a-Al0.44Si0.44Ti0.12Ox was studied in ML-r2SCAN meta-GGA (remark: a learned potential made the glass), where its per-atom formation energy equals -3.0 eV per atom.
a-Mg-Ta-O-N (cation ratio Mg:Ta = 84:16, N/(N+O) = 0.1) was studied in ML-r2SCAN meta-GGA (remark: a learned potential made the glass), where its per-atom formation energy equals -2.6 eV per atom.